# Estimates from a network trained on simulations for known or invented materials

Al1 Cu2 Sc1 Te4 [I-4, No. 82], silicon atom occupying a scandium lattice site
functional: ML-DD-RSH-CAM
remark: further charges may be stable
(0/+) defect level above the top of the valence band: 1.39 eV

La2O2S [P-3m1], O on S's site
functional: ML-r²SCAN with HSE06 band edges
remark: further charges may be stable
(0/+) defect level above the top of the valence band: 0.26 eV